Surrogate-model predictions

Calculations on a film of aluminum(100) on ScNi2(110) with estimated r2SCAN+rVV10 yield a work of interfacial separation of 3.8 J/m2. Calculations on a film of osmium(0001) on Fe2P-type palladium silicide (10−11) with estimated r2SCAN+rVV10 (remark: this method has passed no lab check, and failed one on pairs that react) yield a work of separation (WoS) of 3.6 J/m2. With estimated r2SCAN+rVV10, we obtain for a film of Ru2Si(010) on TmAu(100) a work of interfacial separation of 3.73 J/m2. Calculations on Cmcm TaB(111) on I4/mmm Mn2Au(001) with estimated r2SCAN+rVV10 yield a work of interfacial separation of 3.93 J/m2. Calculations on a film of NbIr3(110) on copper niobium selenide (110) with estimated r2SCAN+rVV10 (remark: this method failed a lab check: work of separation) yield a work of interfacial separation of 2.3 J/m2. With estimated r2SCAN+rVV10, we obtain for a film of tetragonal germanium dioxide (110) on strontium cyanamide (01-12) a work of interfacial separation of 1.06 J/m2. With estimated r2SCAN+rVV10, we obtain for a film of Cu3Au(110) on ytterbium(100) a work of interfacial separation of 2.63 J/m2. Calculations on a film of hexagonal cobalt(10-11) on CoGa3(001) with estimated r2SCAN+rVV10 yield a work of interfacial separation of 3.33 J/m2. Calculations on a film of yttrium monoselenide (100) on zinc selenide (100) with estimated r2SCAN+rVV10 (remark: this method failed a lab check: work of separation) yield a work of interfacial separation of 1.01 J/m2. Calculations on a film of iridium(100) on indium bismuthide (001) with estimated r2SCAN+rVV10 yield a work of interfacial separation of 2.98 J/m2. Calculations on Cm ScAl3N4(010) [wurtzite (11-20)] on Pna21 MgGeN2(010) with estimated r2SCAN+rVV10 yield a work of interfacial separation of 4.27 J/m2. Calculations on a film of ThIr5(0001) on diplatinum silicide (101) with estimated r2SCAN+rVV10 yield a work of interfacial separation of 3.66 J/m2. With estimated r2SCAN+rVV10, we obtain for a film of lead sesquioxide (10-1) on indium phosphide (100) a work of interfacial separation of 2.01 J/m2. Calculations on Fm-3m Ca(110) on Pnma SrHfO3(010) with estimated r2SCAN+rVV10 (remark: this method failed a lab check: work of separation) yield a work of interfacial separation of 1.4 J/m2. Calculations on P42/mnm MoO2(100) on R-3m Sr3V2O8(0001) with estimated r2SCAN+rVV10 (remark: this method failed a lab check: work of separation) yield a work of interfacial separation of 0.75 J/m2. Calculations on P6/mmm YbSi2(11-21) on I4/mmm HfH2(101) with estimated r2SCAN+rVV10 yield a work of interfacial separation of 1.93 J/m2. Calculations on a film of MgTe2O5(001) on ferroelectric orthorhombic hafnium oxide (110) with estimated r2SCAN+rVV10 yield a work of interfacial separation of 0.99 J/m2. Calculations on F-43m CdS(110) on P4mm PbTiO3(210) with estimated r2SCAN+rVV10 yield a work of interfacial separation of 0.71 J/m2. Calculations on a film of titanium(0001) on TiSi-terminated Mn5Si3-type pentatitanium trisilicide (0001) with estimated r2SCAN+rVV10 (remark: this method has passed no lab check, and failed one on pairs that react) yield a work of separation (WoS) of 4.3 J/m2. Calculations on a film of platinum(110) on barium hexafluorosilicate (11-20) with estimated r2SCAN+rVV10 (remark: this method failed a lab check: work of separation) yield a work of interfacial separation of 0.42 J/m2. Calculations on a film of titanium dioxide (110) (P42/mnm) on cesium auride (110) with estimated r2SCAN+rVV10 yield a work of interfacial separation of 0.46 J/m2. With estimated r2SCAN+rVV10, we obtain for a film of YGa2(10-11) on dicobalt silicide (101) a work of interfacial separation of 3.41 J/m2. With estimated r2SCAN+rVV10, we obtain for a film of titanium(0001) on pseudobrookite-type tantalum(V) nitride (011) (remark: this method failed its lab check) a work of separation (WoS) of 3.67 J/m2. With estimated r2SCAN+rVV10, we obtain for a film of Ir3Si4(100) on CaNb2O4(010) (remark: this method failed a lab check: work of separation) a work of interfacial separation of 1.48 J/m2.